Machine-learning estimates, not calculations

1. rhombohedral KNdS2(0001)/cubic BeTe(111)B: ML-r2SCAN+rVV10 ideal work of separation 0.54 J m⁻²
2. Ga(010) on top of B-terminated aluminium diboride-type MgB2(0001): ML-r2SCAN+rVV10 (remark: this method has passed no lab check, and failed one on pairs that react) ideal work of separation 3.16 J m⁻²
3. Fm-3m PbF2(110) on P31c Ge3N4(10-10): ML-r2SCAN+rVV10 ideal work of separation 1.34 J m⁻²
4. Ta(110) on top of FeSi-type RhSi(001): ML-r2SCAN+rVV10 (remark: this method has passed no lab check, and failed one on pairs that react) ideal work of separation 4.2 J m⁻²
5. cubic Co(111)/orthorhombic YGe(001): ML-r2SCAN+rVV10 ideal work of separation 2.62 J m⁻²
6. cubic BaNbO3(110)/cubic YPt3(110): ML-r2SCAN+rVV10 ideal work of separation 2.82 J m⁻²
7. cubic Pt(111)/hexagonal NbGe2(0001): ML-r2SCAN+rVV10 ideal work of separation 4.7 J m⁻²
8. hexagonal V2GaC(0001)/rhombohedral InF3(10-14): ML-r2SCAN+rVV10 (remark: this method failed a lab check: work of separation) ideal work of separation 2.81 J m⁻²
9. tetragonal BaHI(001)/tetragonal SnO2(110): ML-r2SCAN+rVV10 ideal work of separation 0.41 J m⁻²
10. cubic AlSb(110)/tetragonal Tb2O2Te(103): ML-r2SCAN+rVV10 ideal work of separation 0.79 J m⁻²
11. Cd(0001) on top of rock salt-type ZrN(110): ML-r2SCAN+rVV10 (remark: this method has passed no lab check, and failed one on pairs that react) ideal work of separation 2.01 J m⁻²
12. hexagonal Sc2O2S(0001)/tetragonal Ba2ZnN2(101): ML-r2SCAN+rVV10 ideal work of separation 0.47 J m⁻²